Machine-learning estimates, not calculations

According to ML-HSE06, a substitutional phosphorus impurity neighboring a potassium interstitial (P_C–K_i) in C (Fd-3m, #227) (remark: shallow levels aren't counted) has an E(+/2+) - E_VBM of 3.34 eV.

According to ML-estimated HSE06, carbon replacing oxygen neighboring indium replacing hafnium (C_O–In_Hf) in polar orthorhombic HfO2 (Pca21, #29) (remark: shallow levels aren't counted) has an acceptor ionization energy (-/0) of 3.32 eV.

According to estimated HSE06, I on N's site next to O on N's site in wurtzite GaN (P63mc) (remark: shallow levels aren't counted) has an E(+/3+) - E_VBM of 2.44 eV.

According to estimated HSE06, zinc replacing titanium neighboring an iron interstitial (Zn_Ti–Fe_i) in tetragonal SrTiO3 (remark: shallow levels aren't counted) has an E(+/2+) - E_VBM of 0.65 eV.